Q: What does ML-r2SCAN with HSE06 band edges give for CuS2 on Ga2AsP(001) (remark: this method failed a lab check)?
A: The n-type Schottky barrier height is 1.06 eV.

Task: estimate the ML-HSE06+SOC result for Al0.4375Ga0.5625As/Ge on GaAs(001) (remark: this method failed a lab check).
Answer: valence band offset (Al0.4375Ga0.5625As relative to Ge) -0.86 eV

Task: estimate the ML-r2SCAN+rVV10 result for YAsS3 [#11].
Answer: predicted band gap Eg 1.12 eV

Task: estimate the ML-r2SCAN+rVV10 result for AsVSe4 [#187].
Answer: bare plasma frequency ωpl 0.98 eV